compound & symmetry & theory & energy of formation [eV per atom] \\
\hline
monoclinic Ra$_{3}$TaCuP$_{2}$O$_{11}$ & P2$_{1}$, no. 4 & ML-r2SCAN+U & -2.89 \\
tetragonal Ca$_{2}$Ir$_{7}$Zn$_{3}$ intermetallic & I4$_{1}$/acd, no. 142 & ML-r²SCAN & -0.35 \\
Y12Al3GaC4 & P2221 & ML-r²SCAN & -0.48 \\
Cu4Au5Al & P4/mmm & ML-r²SCAN & -0.11 \\
orthorhombic Nb$_{3}$W$_{2}$Mo intermetallic & Imma, no. 74 & ML-r²SCAN & -0.08 \\
PdAu8Ge4Te8 & R-3m & ML-r²SCAN & -0.05 \\
GdZn2Cu4 & Pm-3m & ML-r²SCAN & -0.16 \\
tetragonal Ti$_{4}$TaN$_{5}$ (titanium tantalum nitride) & I4/m, no. 87 & ML-r²SCAN & -1.79 \\
RbNd2CuTe3S & Cmcm & ML-HSE06 & -1.53 \\
orthorhombic Sr$_{3}$Hg$_{3}$Pd$_{6}$Se$_{4}$S$_{8}$ & Amm2, no. 38 & ML-r²SCAN & -0.88 \\
BaLu2Zr4S12 & P-1 & ML-r2SCAN+rVV10 & -2.04 \\
tetragonal In$_{2}$Pd$_{4}$Pt$_{2}$B (indium palladium platinum boride) & I4/mmm, no. 139 & ML-r²SCAN & -0.48 \\
orthorhombic BaMgO$_{2}$ (barium magnesium oxide) & Fmmm, no. 69 & ML-r²SCAN & -2.77 \\
RhPaF6 & P-43n & ML-r2SCAN+U & -3.13 \\
monoclinic Lu$_{2}$CuSn$_{2}$ intermetallic & C2/m, no. 12 & ML-r²SCAN & -0.57 \\
monoclinic V$_{3}$Cr$_{2}$Ni intermetallic & P2$_{1}$/c, no. 14 & ML-r²SCAN & -0.03 \\
rhombohedral Rb$_{4}$YSc$_{3}$S$_{8}$ (rubidium yttrium scandium sulfide) & R$\bar{3}$m, no. 166 & ML-r²SCAN & -2.04 \\
orthorhombic Mo$_{3}$Fe$_{8}$Pt intermetallic & Pmma, no. 51 & ML-r²SCAN & 0.06 \\
tetragonal W$_{5}$ReSi (tungsten rhenium silicide) & P4/nmm, no. 129 & ML-r²SCAN & -0.05 \\
trigonal Mg$_{29}$Ti$_{6}$GaN$_{4}$ (magnesium titanium gallium nitride) & P3m1, no. 156 & ML-r²SCAN & -0.34 \\
orthorhombic Cs$_{2}$Ni$_{5}$Ag$_{3}$Ge$_{3}$Rh$_{5}$ & Cmm2, no. 35 & ML-r²SCAN & -0.14 \\
trigonal GaSc$_{2}$N$_{3}$ (gallium scandium nitride) & P3m1, no. 156 & ML-r²SCAN & -1.55 \\
triclinic Sr$_{2}$Sn$_{3}$Au$_{3}$S$_{8}$ (strontium tin gold sulfide) & P$\bar{1}$, no. 2 & ML-r2SCAN+rVV10 & -0.84 \\
monoclinic C$_{12}$H$_{12}$Cl$_{2}$N$_{2}$Pt & C2/c, no. 15 & ML-r2SCAN+rVV10 & -0.12 \\